{"formula": "monoclinic SrTi3(SbO3)4", "sg": "No. 11", "xc": "ML-DFT (r2SCAN)", "heat of formation [eV/atom]": -2.38}
{"formula": "Sc0.6Y0.21Ge0.19Ox glass", "xc": "an ML model of a learned potential", "specific mass [g/cc]": 4.17}